Machine-learning estimates, not calculations

ML-r2SCAN+rVV10 predicts that Fm-3m Au(111) on Pm-3m ScAl3(110) has an ideal work of separation (W_sep) of 3.06 J/m².
ML-r2SCAN+rVV10 gives AlB₂(10-11) deposited on V₂AlC(0001) an ideal work of separation (W_sep) of 4.7 J/m².
ML-r2SCAN+rVV10 gives cubic La(100) deposited on MgS(100) (remark: this method failed a lab check: work of separation) an ideal work of separation (W_sep) of 1.17 J/m².
ML-r2SCAN+rVV10 predicts that Tb(10-11) deposited on monoclinic Ga₂O₃(100) (remark: this method failed a lab check: work of separation) has an ideal work of separation (W_sep) of 2.32 J/m².